Machine-learning estimates for possibly hypothetical materials:

With ML-DFT-r2SCAN, we obtain for amorphous SiO2/HfO2 with an oxide layer of 75% Ho and 25% Ra (remark: a learned potential made the glass; this method failed a lab check; the HfO2 is largely crystalline) a threshold voltage shift of -0.566 V.
With ML-r²SCAN+rVV10, we obtain for orthorhombic RuGa2(111)/wurtzite-stannite Cu2CdSiS4(010) (remark: this method failed a lab check) a W_sep of 0.95 J/m².